Estimated by a model fitted to DFT

Calculations on C2/m TaSb2(001) on Fm-3m Rh(100) with ML-predicted r2SCAN+rVV10 yield a W_sep of 4.63 J/m^2.
With ML-predicted r2SCAN+rVV10, we obtain for NiMnSb(100) (F-43m) on Hf(0001) (P6₃/mmc) a W_sep of 3.78 J/m^2.
Calculations on I-43d Cu15Si4(110) on Fm-3m Na2Se(110) with ML-predicted r2SCAN+rVV10 (remark: this method failed a lab check: work of separation) yield a W_sep of 1.26 J/m^2.
With ML-predicted r2SCAN+rVV10, we obtain for WSi₂(001) (I4/mmm) on Ti₂InN(0001) (P6₃/mmc) a W_sep of 4.78 J/m^2.
Calculations on Ta(100) (Im-3m) on PtSi(101) (Pnma) with ML-predicted r2SCAN+rVV10 yield a W_sep of 4.18 J/m^2.
With ML-predicted r2SCAN+rVV10, we obtain for SrS(100) (Fm-3m) on PdS(001) (P4₂/m) a W_sep of 0.94 J/m^2.
With ML-predicted r2SCAN+rVV10, we obtain for an In(101) coating on calcium hexaboride-structured LaB₆(111) (remark: this method has passed no lab check, and failed one on pairs that react) a W_sep of 0.92 J/m^2.
With ML-predicted r2SCAN+rVV10, we obtain for Im-3m W(100) on Fm-3m Mg2Ge(111) (remark: this method failed a lab check: work of separation) a W_sep of 2.47 J/m^2.
With ML-predicted r2SCAN+rVV10, we obtain for Ru₂Si(001) (Pnma) on SmSF(001) (P4/nmm) (remark: this method failed a lab check: work of separation) a W_sep of 1.66 J/m^2.
Calculations on NbP(001) (I4₁md) on La₂O₂S(0001) (P-3m1) with ML-predicted r2SCAN+rVV10 (remark: this method failed a lab check: work of separation) yield a W_sep of 2.08 J/m^2.
Calculations on Fm-3m Yb(111) on Fm-3m PaN(111) with ML-predicted r2SCAN+rVV10 yield a W_sep of 1.8 J/m^2.
Calculations on Pb(111) on MgSiN2(100) (β-NaFeO2 structure) with ML-predicted r2SCAN+rVV10 (remark: this method failed its lab check) yield a W_sep of 0.97 J/m^2.
With ML-predicted r2SCAN+rVV10, we obtain for a La(001) coating on HfO₂(001) (baddeleyite type) (remark: this method failed a lab check: a work of adhesion's change between two substrates) a W_sep of 2.16 J/m^2.
With ML-predicted r2SCAN+rVV10, we obtain for HoTl(111) (Pm-3m) on TaN(10-10) (P-62m) a W_sep of 3.51 J/m^2.
Calculations on Fm-3m ZrN(100) on P63/mmc Co(10-11) with ML-predicted r2SCAN+rVV10 yield a W_sep of 2.68 J/m^2.
With ML-predicted r2SCAN+rVV10, we obtain for a CuPd(110) coating on calcium hexaboride-structured YB₆(111) (remark: this method has passed no lab check, and failed one on pairs that react) a W_sep of 2.63 J/m^2.